Within ML-r2SCAN, quasi-harmonic to first order, Ti2CdN (No. 63) is found to have an average linear CTE at room temperature (r2SCAN) of 9.3 10⁻⁶/K.
Within ML-r2SCAN, quasi-harmonic to first order, C28H28P6 (No. 2) is found to have an average linear CTE at room temperature (r2SCAN) of 23.6 10⁻⁶/K.
Within ML-DFT-r2SCAN, Ni2MnAg (Fm-3m) is found to have an orientation-averaged linear expansion coefficient α(300 K) of 14.1 10⁻⁶/K.
Within ML-r2SCAN, quasi-harmonic to first order, KYP4O12 (No. 15) is found to have an average linear CTE at room temperature (r2SCAN) of 10.7 10⁻⁶/K.
Within ML-r2SCAN, quasi-harmonic to first order, Ta2FePtSn2 (I-42d) is found to have an average linear CTE at room temperature (r2SCAN) of 6.2 10⁻⁶/K.
Within ML-r2SCAN, quasi-harmonic to first order, CsKCl2 (R-3m) is found to have an average linear CTE at room temperature (r2SCAN) of 32.6 10⁻⁶/K.
Within ML-r2SCAN, quasi-harmonic to first order, Ca2ZrP8O24 (No. 157) is found to have an average linear CTE at room temperature (r2SCAN) of 5.0 10⁻⁶/K.
TlCuScS3 (No. 65) was studied in ML-DFT-r2SCAN, where its orientation-averaged linear expansion coefficient α(300 K) equals 17.9 10⁻⁶/K.
ordered Ba0.5Sr0.5Cu4O10 (No. 14) was studied in ML-r2SCAN, quasi-harmonic to first order, where its average linear CTE at room temperature (r2SCAN) equals 11.8 10⁻⁶/K.
Y9Si9Ag2Au4 (No. 164) was studied in ML-r2SCAN, quasi-harmonic to first order, where its average linear CTE at room temperature (r2SCAN) equals 11.5 10⁻⁶/K.
RbCdF3 (No. 46) was studied in ML-r2SCAN, quasi-harmonic to first order, where its average linear CTE at room temperature (r2SCAN) equals 15.5 10⁻⁶/K.
Zr3Pd6Al2 (Im-3m) was studied in ML-r2SCAN, quasi-harmonic to first order, where its average linear CTE at room temperature (r2SCAN) equals 10.6 10⁻⁶/K.
Within ML-DFT-r2SCAN, NaSr2NbAl2PtO10 (No. 225) is found to have an orientation-averaged linear expansion coefficient α(300 K) of 8.3 10⁻⁶/K.
Within ML-DFT-r2SCAN, C7H5AgN2 (No. 14) is found to have an orientation-averaged linear expansion coefficient α(300 K) of 18.3 10⁻⁶/K.
ordered Cs0.6Li0.4I (No. 8) was studied in ML-r2SCAN, quasi-harmonic to first order, where its average linear CTE at room temperature (r2SCAN) equals 34.2 10⁻⁶/K.
Within ML-r2SCAN, quasi-harmonic to first order, ZnZrN2 (I-42d) is found to have an average linear CTE at room temperature (r2SCAN) of 3.8 10⁻⁶/K.
SnTaO3N (No. 14) was studied in ML-r2SCAN, quasi-harmonic to first order, where its average linear CTE at room temperature (r2SCAN) equals 4.5 10⁻⁶/K.
Nb2GaN (P63/mmc) was studied in ML-r2SCAN, quasi-harmonic to first order, where its average linear CTE at room temperature (r2SCAN) equals 7.4 10⁻⁶/K.
Within ML-r2SCAN, quasi-harmonic to first order, Cu2GeO4 (R-3) is found to have an average linear CTE at room temperature (r2SCAN) of 4.7 10⁻⁶/K.
Within ML-r2SCAN, quasi-harmonic to first order, ZrMoO (No. 129) is found to have an average linear CTE at room temperature (r2SCAN) of 6.6 10⁻⁶/K.
Within ML-r2SCAN, quasi-harmonic to first order, W2PC (No. 194) is found to have an average linear CTE at room temperature (r2SCAN) of 5.2 10⁻⁶/K.
Within ML-r2SCAN, quasi-harmonic to first order, CsRb3Pb8I3BrO24 (I-4) is found to have an average linear CTE at room temperature (r2SCAN) of 15.6 10⁻⁶/K.
La3Y3Au2NO (No. 5) was studied in ML-r2SCAN+rVV10, quasi-harmonic to first order, where its average linear CTE at room temperature (r2SCAN) equals 9.4 10⁻⁶/K.
Within ML-r2SCAN+rVV10, quasi-harmonic to first order, La2Sc3InTe9 (No. 160) is found to have an average linear CTE at room temperature (r2SCAN) of 9.1 10⁻⁶/K.